These calculated values have been blurred a little, so none is exact.

Applied to Al on Ga's site next to Mg on Ga's site in β-Ga2O3 (C2/m), approximate HSE06 gives the pairing energy (positive = bound) for EF at the CBM as about -0.42 eV.
The approximate HSE06 data give the pairing energy (positive = bound) for Li_Ga^{1-} + F_i^{1+} → (Li_Ga-F_i)^{0} for a lithium atom occupying a gallium lattice site next to interstitial fluorine (Li_Ga–F_i) in hexagonal GaN (remark: Li_Ga–F_i(0) can rearrange into a lower defect; Li_Ga–F_i can rearrange into a lower defect; F_i can rearrange into a lower defect) as 2.3 eV.
For a lanthanum atom occupying a hafnium lattice site next to an yttrium atom occupying a hafnium lattice site (La_Hf–Y_Hf) in HfO2 (Pca2_1, #29), the pairing energy (positive = bound) for EF at the CBM expected from approximate HSE06 is -0.55 eV.
With approximate PBE0, the pairing energy (positive = bound) for C_O^{4+} + F_i^{1-} → (C_O-F_i)^{3+} for a carbon atom occupying an oxygen lattice site next to interstitial fluorine (C_O–F_i) in m-HfO2 (remark: C_O–F_i(+3) can rearrange into a lower defect; C_O–F_i can rearrange into a lower defect; F_i can rearrange into a lower defect) is 2.33 eV.
For a germanium atom occupying an aluminum lattice site next to a nitrogen atom occupying an oxygen lattice site (Ge_Al–N_O) in alpha-Al2O3 (R-3c, #167), the approximate r2SCAN pairing energy (positive = bound) for Ge_Al^{1+} + N_O^{1-} → (Ge_Al-N_O)^{0} is about 1.41 eV.
At the approximate HSE06 level, the pairing energy (positive = bound) for Hf_La^{1+} + N_O^{4+} → (Hf_La-N_O)^{5+} for a hafnium atom occupying a lanthanum lattice site next to a nitrogen atom occupying an oxygen lattice site (Hf_La–N_O) in hexagonal La2O3 (P-3m1, #164) (remark: Hf_La–N_O(+5) may not be converged; N_O(+4) may not be converged) is 0.26 eV.
At the approximate HSE06 level, the pairing energy (positive = bound) for EF at midgap for a cadmium atom occupying a gallium lattice site next to a gallium vacancy (Cd_Ga–V_Ga) in cubic GaP (remark: Cd_Ga–v_Ga can rearrange into a lower defect; v_Ga can rearrange into a lower defect) is about -0.03 eV.
The approximate HSE06 value of the pairing energy (positive = bound) for N_O^{1-} + H_i^{1+} → (N_O-H_i)^{0} for a nitrogen atom occupying an oxygen lattice site next to interstitial hydrogen (N_O–H_i) in monoclinic Ga2O3 is 1.4 eV.
In this work, the pairing energy (positive = bound) for Ti_Hf^{1-} + Y_Hf^{1-} → (Ti_Hf-Y_Hf)^{2-} for a titanium atom occupying a hafnium lattice site next to an yttrium atom occupying a hafnium lattice site (Ti_Hf–Y_Hf) in m-HfO2 at the approximate PBE0 level is -0.33 eV.
